According to ML-r²SCAN+rVV10, a neutral Ca vacancy (V_{Ca}) in orthorhombic Ca2GeSeS2 (space group Imm2, No. 44) (Ca-rich) has a defect formation enthalpy ΔH_f of 5.76 eV.
According to ML-r2SCAN meta-GGA, amorphous C0.43Ca0.33N0.24 (ρ = 2.965 g/cm³) (remark: a learned potential made the glass) has a static relative permittivity ε_r of 13.8.
According to ML-r2SCAN meta-GGA, La8CeCo2Ge2Au (space group P-1) has an estimated bandgap of 0.00 eV.
At the ML-r²SCAN+D4 level, cubic SrLaScSiO6 (space group F-43m, No. 216) shows a ΔH_f of -3.55 eV/atom.
At the ML-r2SCAN meta-GGA level, tetragonal Ba2PdLa4Si3 (space group P-4m2, No. 115) shows an estimated bandgap of 0.00 eV.
At the ML-r²SCAN+rVV10 level, the HfN (110) (rock salt structure)/Pb (111) interface (remark: this method failed a lab check) shows a work of separation (WoS) of 1.91 J/m².
According to ML-r²SCAN+rVV10, monoclinic Sr6Au2NS (space group P2_1/c, No. 14) has an estimated bandgap of 0.00 eV.
According to ML-HSE06 with spin-orbit coupling, hexagonal CaZrInAs3 (space group P6_3mc, No. 186) has an estimated bandgap of 0.00 eV.
According to ML-r²SCAN+rVV10 with HSE06 band edges, monolayer TiS3 on Ni(100) (remark: this method failed a lab check) has a Schottky barrier Φ_n of 0.11 eV.
According to ML-r²SCAN with HSE06 band edges, substitutional Li on the Be site (Li_{Be}) in tetragonal ZnBeSe2 (space group I-42d, No. 122) (in the growth that favours it most) (remark: further charges may be stable) has a formation energy for E_F in the middle of the band gap of -0.29 eV.
At the ML-r²SCAN+rVV10 level, orthorhombic SrEuMgAs2 (space group Cmc2_1, No. 36) shows a ΔH_f of -1.30 eV/atom.
At the ML-r2SCAN meta-GGA level, orthorhombic NdZrCrC6 (space group Pbam, No. 55) shows a shear modulus μ of 90 GPa.
According to ML-r²SCAN+rVV10, Zr (0001)/MoTe2 monolayer has a rigid work of separation of 1.67 J/m².
According to ML-r2SCAN meta-GGA, the (111) surface of Bi2Ge4Se5S2 (space group Cm) has a surface energy per unit area of 0.25 J/m².
According to ML-r²SCAN+rVV10, monolayer h-BN on Td-WTe2 has a rigid work of separation of 0.25 J/m².
According to ML-r2SCAN meta-GGA, the (0001) surface of Fe2Si (space group P6322) has an electron work function of 4.15 eV.
At the ML-r²SCAN+rVV10 with HSE06 band edges level, Y2O3 (110) covered by HgCdTe2 (100) [zincblende (110)] shows a hole barrier from HgCdTe2 into Y2O3 of 2.09 eV.
According to ML-HSE06 hybrid DFT, triclinic C16H18CdN12O2Te2 (space group P-1, No. 2) has an estimated bandgap of 3.22 eV.
According to ML-r²SCAN+rVV10 with HSE06 band edges, RbHoSe2 (0001) covered by K2PtCl6 (111) (remark: 4f levels left out) has a hole barrier from K2PtCl6 into RbHoSe2 of -2.28 eV.
According to ML-r²SCAN0, cubic BaO (space group Fm-3m, No. 225) has a static dielectric constant of 47.4.
According to ML-HSE06 hybrid DFT, the (010) face of orthorhombic BaCaSn (space group Pnma, No. 62) (from the bulk band edges) has an IP of 2.83 eV.
According to ML-r²SCAN+rVV10 with HSE06 band edges, I-42d AgAlS2(101) on Fd-3m ZnRh2O4(100) has a hole barrier from AgAlS2 into ZnRh2O4 of 0.22 eV.
According to ML-r2SCAN meta-GGA, monoclinic InSe2BrO8 (space group C2/m, No. 12) has a ΔH_f of -0.73 eV/atom.
According to ML-r2SCAN meta-GGA, the (001) surface of Sr7SnN6 (space group Pbcn) (from the bulk band edges) has an IP of 2.13 eV.
At the ML-r2SCAN meta-GGA level, hexagonal NaVSe2 (space group P6_3/mmc, No. 194) shows a r2SCAN electronic dielectric constant of 11.1.
At the ML-r²SCAN with HSE06 band edges level, a V5Si3 contact to AlN (000-1) (remark: this method failed a lab check) shows a Schottky barrier Φ_n of 2.56 eV.
At the ML-r2SCAN meta-GGA level, the SbSi3/a-ZrO2 interface (remark: a learned potential made the glass) shows an unrelaxed work of adhesion of 1.41 J/m².
At the ML-r²SCAN+rVV10 level, the (10-17) face of rhombohedral LiCdScO3 (space group R-3m, No. 166) shows an IP of 5.40 eV.
According to ML-r2SCAN meta-GGA, a TiPdGe contact to Si (110), with Sn segregated at the interface has a γ_int of 0.67 J/m².
At the ML-RPBE level, the (104) face of tetragonal Th4BiSe3 (space group P4/mmm, No. 123) shows an E_ad of H using RPBE of -0.43 eV.
At the ML model of a dielectric-dependent hybrid+SOC level, the PbSnO3/Sr0.5Ba0.5ZrO3 interface (substrate: Ba0.5Sr0.5Zr0.25Sn0.75O3(001)) (remark: this method failed a lab check) shows an electron barrier from PbSnO3 into Ba0.5Sr0.5ZrO3 of 1.66 eV.
At the ML-r²SCAN+rVV10 with HSE06 band edges level, I4/mmm WSi2(001) on P61 In2Se3(10-10) (remark: this method failed a lab check) shows a Schottky barrier Φ_n of 0.49 eV.